The following values are all machine-learning estimates of the named functional's results, rather than calculations or measurements. Some random noise has been added.

Using ML-predicted r2SCAN, we find that the interfacial segregation energy (energy at the preferred interface site, taking the semiconductor interior as zero) for the Li interstitial at the interface that Si(110) forms with PdGa (remark: an idealized interface) is -0.8 eV.
Here the incremental interstitial binding energy for Pt at an interstitial site added to a cluster of one Sb substituted next to a vacancy in Si (Fd-3m) (remark: all defects neutral) is given by ML-predicted HSE06 as 4.1 eV.
If you need the film-substrate work of separation (including relaxation, with the impurity remaining on the surface where it is more stable) for the Ag(001)/corundum-type Al2O3(0001) interface with 6.1e14 atoms/cm² of S (remark: not checked against measurements), ML-predicted r2SCAN gives 0.5 J/m².
Property: relaxed film-substrate work of separation; system: rhombohedral trifluoride-type AlF3(01-12) covered first with 7.3 atoms of B per square nanometre and then with Ta(110) (remark: not checked against measurements); ML-predicted r2SCAN value: 0.66 J/m2.
Here the relaxed work of separation (impurity left on the energetically preferred surface) for the Cu(111)/NiGe(111) (MnP structure) junction incorporating H at an areal density of 9.8 nm^-2 (remark: this method has passed no lab check, and failed one on pairs that react) is given by ML-predicted r2SCAN+rVV10 as 1.52 J/m2.
Based on ML-predicted HSE06, the pair binding energy (energy of the isolated neutral defects minus that of the neutral pair) for the 1NN complex of an extra Pd atom between lattice sites with C substituting for F in fluorite CaF2 is estimated at 5.4 eV.
With the ML-predicted HSE06 functional, the defect-pair binding energy (all species neutral, positive for attraction) for SiGe containing substitutional Cu on the Si site and Au substituting for Ge as nearest neighbours works out to 0.2 eV.
With ML-predicted HSE06, the pairwise binding energy for S on a host lattice site and Bi substituting for Ge in adjacent positions in the germanium lattice (remark: all defects neutral) is 1.0 eV.
Within the ML-predicted HSE06 approximation, the complex binding energy (sum of the two neutral formation energies minus that of the neutral pair) for the C_i defect and a single Co atom replacing Si on neighbouring sites in silicon takes the value 1.9 eV.
ML-predicted r2SCAN puts the bulk-to-interface transfer energy (dopant energy at the best interface site minus that in the semiconductor) for TaAl3 on Si(001) with the Ag interstitial at the interface (remark: an idealized interface) at -1.27 eV.
Within the ML-predicted r2SCAN+rVV10 approximation, the impurity-modified work of separation for AgMg(110)/CuAl2-type W2B(101) with 14.0 atoms of Mn per square nanometre between film and substrate (remark: this method has passed no lab check, and failed one on pairs that react) takes the value 3.30 J/m².
The defect binding energy (pair and separate parts all uncharged, positive means bound) for bixbyite In2O3 containing N at an interstitial site and Sb substituting for O as nearest neighbours, according to ML-predicted HSE06, is about 2.65 eV.
With exchange and correlation described by ML-predicted HSE06, the binding energy (separated minus paired, all defects neutral) for Te occupying one S site paired with an interstitial C atom at nearest-neighbour distance in bulk 2H-MoS2 is -0.65 eV.
The total binding energy obtained with ML-predicted HSE06 for the As2Ga2V cluster in germanium (remark: all defects neutral) is 4.3 eV.
